crystal, symmetry, system, functional, remark, result
Cs2GeO2S, "Fmmm, no. 69", "O vacancy migration, ion charge: -2, path: the easiest", ML-HSE06 on a learned potential's paths, -, migration barrier 0.54 eV
WMo7O24, R3, -, ML-r²SCAN+U, -, estimated band gap 2.38 eV
TiMg4K2F14, "C2/m, no. 12", -, ML-HSE06, -, electronic permittivity 1.94
Ni2TeCa, "R3m, no. 160", -, ML-r²SCAN, -, phonon-limited resistivity at 300 K 32.9 μΩ cm
SnCd3Ti2Te3O18, "P42nm, no. 102", -, ML-r²SCAN, -, electronic permittivity by r2SCAN 4.70
(1-11)-oriented Al2Sc13 surface, "P-1, no. 2", -, ML-r²SCAN, -, work function 3.52 eV
AlMg3Sb3, "Pnma, no. 62", Sb_Mg defect, ML-r²SCAN+rVV10 with HSE06 band edges, further charges may be stable, transition level above valence band (0/-1) 0.43 eV
Ba5Se3, "P21, no. 4", -, ML-r²SCAN, -, estimated band gap 0.00 eV